Estimated by a model fitted to DFT

Compound	Case	Method	Complex binding energy, As_Si(+1) + Bi_Si(+1) → As_Si–Bi_Si(+2) [eV]
zinc-blende SiGe	complex of a single Bi atom replacing Si and As at a site normally held by Si at nearest-neighbour separation, an ordered alloy	ML-predicted HSE06	-0.24